Output of a DFT surrogate for known or invented materials (not simulated directly)

BaPtGa2 (001) (Cmcm, no. 63) | ML-r2SCAN+rVV10 | vacuum work function 3.5 eV
Na2Tl2PW2O10 (Cmce, no. 64) | ML-r²SCAN | heat of formation -2.1 eV atom⁻¹
NiMg5Ta2O2N6 (Pc) | ML-PBEsol | predicted E_gap 0.3 eV
Au2Zr2O7 (Fd-3m, no. 227) | ML-r2SCAN+rVV10, quasi-harmonic to first order | mean linear thermal expansion coefficient at 300 K from r2SCAN 7 10⁻⁶/K
Hf-Si-O-N glass (cation ratio Hf:Si = 53:47, N/(N+O) = 0.2) | ML-r2SCAN with HSE06's shift (remark: a learned potential made the glass; this method failed a lab check) | predicted Tauc bandgap Eg 4.5 eV
LiCr3As2Se2 (31-1) (C2/m, no. 12) | ML-r²SCAN | γ_surf 0.7 J/m^2
BaBiYHfS6 (Pc, no. 7) | ML-HSEsol | ε∞ 7.4
Hg2CdGeTe3S (Cm), (010) surface | ML-r2SCAN+rVV10 | γ_surf 0.4 J/m^2
TiGePbSe3S3 (P42/mnm) | ML-r²SCAN | heat of formation -0.7 eV atom⁻¹
K2CeAs2O6 (P2/c, no. 13) | ML-HSE06 | predicted E_gap 2.6 eV
WFe3Ir8Ga4 (P4/mmm) | ML-r²SCAN | heat of formation -0.3 eV atom⁻¹
RbLi3Sb2 (20-1) (C2/m, no. 12) | ML-r²SCAN | vacuum work function 2.6 eV
KGeSbSe3 (P21/m) | ML-r2SCAN+rVV10 | predicted E_gap 0.9 eV
Pd4Te4Se (C2/m, no. 12) | ML-r²SCAN | shear modulus G 19 GPa
Fe2Pd5Pt (010) (Pbam, no. 55) | ML-r²SCAN | vacuum work function 4.6 eV
Al0.5Ga0.5P0.6875Sb0.3125/In0.125Ga0.875As0.6875P0.3125 interface grown on In0.375Ga0.625P(001) | ML-HSE06 with spin–orbit coupling (remark: this method failed a lab check) | VBM of the first layer relative to the second layer 0.1 eV
Ti2Fe2Ir2ZnSi (P21) | ML-r²SCAN | r2SCAN high-frequency relative permittivity 25
cobalt aluminide (110)/lithium metasilicate (100) (lithium metasilicate structure) stack | ML-r2SCAN+rVV10 with HSE06 band edges | n-type Schottky barrier 3.4 eV
1L zirconium triselenide/iridium oxide (110) interface | ML-r2SCAN+rVV10 with HSE06 band edges (remark: this method failed a lab check) | n-type Schottky barrier 0.4 eV
Ce2ZrN3 (Imm2, no. 44) | ML-r²SCAN | shear modulus G 93 GPa
Ta4WBi3As (Cm, no. 8) | ML-r2SCAN+rVV10 | shear modulus G 36 GPa
Ca4Dy6MgSe14 (P-1, no. 2) | ML-r2SCAN+rVV10 | CBM effective mass 0.5 m_e
La6ZnN2 (Pmm2, no. 25) | ML-r²SCAN | intrinsic resistivity at 300 K 216 μΩ-cm
strontium chloride (111)/SnSb2Te4(0001) stack | ML-r2SCAN+rVV10 with HSE06 band edges | VBM of the film relative to the substrate -3.4 eV